We used a machine-learned model to estimate what the named method would give for every value below; these are not calculations or measurements. Some random noise has been added.

With the surrogate r2SCAN functional, the segregation energy per atom (most stable interface position minus a position inside the semiconductor) for Cr at an interstitial site at the junction of Ti2Cu3 and Si(001) (remark: an idealized interface) works out to -3.3 eV.
The surrogate HSE06 value of the binding energy (neutral pair relative to its separate neutral parts, positive if bound) for the centre in ZnSe (F-43m) resulting from the capture of an extra Ru atom between lattice sites by a vacant Zn site is 4.4 eV.
For the 1NN complex of C on the O sublattice with substitutional C on the O site in ZrSiO4 (I41/amd), the neutral complex binding energy expected from surrogate HSE06 is about 3.38 eV.
Here the work of separation (relaxed, with the impurity staying on whichever surface gives the lower energy) for Rh(001) deposited over N at 7.0 atoms per nm² on SnO2(110) (rutile structure) (remark: this method failed a lab check: a work of adhesion's change between two substrates) is given by surrogate r2SCAN+rVV10 as about 1.1 J/m2.
For substitutional Cr on the Si site directly beside Nb at an interstitial site in silicon, the binding energy (cost of moving the two defects far apart, all species neutral) expected from surrogate HSE06 is 2.2 eV.
Property: pair binding strength (energy by which the neutral pair lies below its separate neutral constituents); system: the Ba_Si substitutional defect immediately neighbouring the Na-on-Ge substitution in SiGe, ordered as zinc blende (the real alloy is random); surrogate HSE06 value: 3.04 eV.
